Surrogate-model predictions

cubic LaSn3(100) on a cubic YRh2(100) substrate; ML-estimated r2SCAN+rVV10; work of separation 2.81 J/m²
R-3 Pd20Te7(01-12) on Cmmm BiTi8O7(010); ML-estimated r2SCAN+rVV10; work of separation 2.08 J/m²
TaN(10-10) (P-62m) on a tetragonal Zr5Te4(110) substrate; ML-estimated r2SCAN+rVV10; work of separation 2.19 J/m²
film of Nb(110) on YSi(010); ML-estimated r2SCAN+rVV10 (remark: this method has passed no lab check, and failed one on pairs that react); work of separation 2.35 J/m²